Neural-network predictions:

ML-r2SCAN with HSE06 band edges predicts that a Fe3Si contact on Si (111), with Ca segregation (remark: this method failed a lab check) has a Schottky barrier height for electrons of 0.3 eV.
ML-r2SCAN with HSE06 band edges gives a CuSe2 contact on Ga2AsP (001) (remark: this method failed a lab check) a Schottky barrier height for electrons of 1.2 eV.
ML-r2SCAN with HSE06 band edges gives a HfGe contact on BeTe (001) (remark: this method failed a lab check) a Schottky barrier height for electrons of 1.6 eV.
ML-r2SCAN with HSE06 band edges predicts that a PdCu3 contact on AlN (0001) (remark: this method failed a lab check) has a Schottky barrier height for electrons of 2.7 eV.
ML-r2SCAN with HSE06 band edges gives Ti2Cu3 on β-Ga2O3(100) (remark: this method failed a lab check) a Schottky barrier height for electrons of 0.1 eV.
ML-r2SCAN with HSE06 band edges gives CrSi on diamond(111) (remark: this method failed a lab check) a Schottky barrier height for electrons of 4.3 eV.
ML-r2SCAN with HSE06 band edges gives a NbGa3 contact on Si (001) (remark: this method failed a lab check) a Schottky barrier height for electrons of 0.4 eV.
ML-r2SCAN with HSE06 band edges predicts that WP2 on Si(110) (remark: this method failed a lab check) has a Schottky barrier height for electrons of 0.4 eV.
ML-r2SCAN with HSE06 band edges predicts that a Ti2Pd contact on c-BN (110) (remark: this method failed a lab check) has a Schottky barrier height for electrons of 3.2 eV.
ML-r2SCAN with HSE06 band edges predicts that a Hf2Cu contact on β-Ga2O3 (001) (remark: this method failed a lab check) has a Schottky barrier height for electrons of -0.1 eV.
ML-r2SCAN with HSE06 band edges predicts that a HfB2 contact on Ga2AsP (110) (remark: this method failed a lab check) has a Schottky barrier height for electrons of 0.9 eV.
ML-r2SCAN with HSE06 band edges gives a Mg2Er contact on diamond (001) (remark: this method failed a lab check; 4f levels left out) a Schottky barrier height for electrons of 4.4 eV.
ML-r2SCAN with HSE06 band edges gives ScRh on 3C-SiC(001) (remark: this method failed a lab check) a Schottky barrier height for electrons of 0.4 eV.
ML-r2SCAN with HSE06 band edges gives a Sc2Sb contact on c-BN (001) (remark: this method failed a lab check) a Schottky barrier height for electrons of 3.2 eV.
ML-r2SCAN with HSE06 band edges predicts that TaB2 on 4H-SiC(000-1) (remark: this method failed a lab check) has a Schottky barrier height for electrons of 0.3 eV.
ML-r2SCAN with HSE06 band edges predicts that a MoB contact on BeTe (001) (remark: this method failed a lab check) has a Schottky barrier height for electrons of 2.2 eV.
ML-r2SCAN with HSE06 band edges gives a ZrRuSi contact on InGaP2 (110) (remark: this method failed a lab check) a Schottky barrier height for electrons of 0.7 eV.
ML-r2SCAN with HSE06 band edges predicts that RhBi on AlAs(001) (remark: this method failed a lab check) has a Schottky barrier height for electrons of 1.0 eV.
ML-r2SCAN with HSE06 band edges predicts that NbC on Si(110), with segregated B (remark: this method failed a lab check) has a Schottky barrier height for electrons of 0.5 eV.
ML-r2SCAN with HSE06 band edges predicts that TaB on InGaP2(001) (remark: this method failed a lab check) has a Schottky barrier height for electrons of 0.8 eV.
ML-r2SCAN with HSE06 band edges gives an AgZn contact on InGaP2 (001) (remark: this method failed a lab check) a Schottky barrier height for electrons of 1.0 eV.
ML-r2SCAN with HSE06 band edges predicts that a Nb3Ga2 contact on ZnO (10-10) (remark: this method failed a lab check) has a Schottky barrier height for electrons of 0.0 eV.
ML-r2SCAN with HSE06 band edges gives MoN on ZnSe(001) (remark: this method failed a lab check) a Schottky barrier height for electrons of 1.3 eV.
ML-r2SCAN with HSE06 band edges predicts that a WGe2 contact on InAs (110) (remark: this method failed a lab check) has a Schottky barrier height for electrons of -0.5 eV.